AgMg<sub>2</sub>BS<sub>4</sub> (I-4) by ML-HSE06+D3 -> formation energy -0.93 eV/atom
amorphous Ti25Ga9Te48Se18 by ML-r2SCAN with HSE06's shift (remark: a learned potential made the glass; this method failed a lab check) -> estimated Tauc gap 1.11 eV
Rb3Li3Pu3Co4O15 (P21/m) by ML-r2SCANh -> electronic permittivity 4.22
Ir<sub>25</sub>Si<sub>9</sub> (P-3) by ML-r2SCAN (remark: without LO-TO splitting) -> highest zone-center phonon 403 cm-1